Approximate values from a learned model for materials that may not exist.

crystal & symmetry & theory & high-frequency dielectric constant \\
\hline
Zn$_{16}$Hf$_7$ZrO$_{32}$ & C2/m, monoclinic & ML-r2SCAN & 3.97 \\